Within ML-r2SCAN+rVV10, AuBiO3 [Pnma, no. 62] is found to have a hole effective mass of 1.8 m₀.

Within ML-r2SCAN+U, Ba6Bi2Fe4O15 [P2/c] is found to have a hole effective mass of 6 m₀.

Within ML-r2SCAN+rVV10, UCsH2Br8 [P-1, no. 2] is found to have a hole effective mass of 15 m₀.

Ni2CaTeO6 [R3, no. 146] was studied in ML-r2SCAN+U, where its hole effective mass equals 11 m₀.

Within ML-r2SCAN+rVV10, Li2Te2O5 [P21/c] is found to have a hole effective mass of 2.4 m₀.

Within ML-DFT-r2SCAN, TlNaGeF6 [P312, no. 149] is found to have a hole effective mass of 1.6 m₀.

Within ML-DFT-r2SCAN, ScCuPbSe3 [Cmcm, no. 63] is found to have a hole effective mass of 0.8 m₀.

In2Ca3S6 [R3, no. 146] was studied in ML-r2SCAN+rVV10, where its hole effective mass equals 2.0 m₀.

AgB2SbO6 [R3, no. 146] was studied in ML-DFT-r2SCAN, where its hole effective mass equals 8 m₀.

C7H10O5 [P21, no. 4] was studied in ML-r2SCAN+rVV10, where its hole effective mass equals 9 m₀.

Al8H12SeS3F4 [P4/mmm, no. 123] was studied in ML-r2SCAN+rVV10, where its hole effective mass equals 1.1 m₀.

Ca2IrSbO6 [P21/c] was studied in ML-r2SCAN+U, where its hole effective mass equals 2.7 m₀.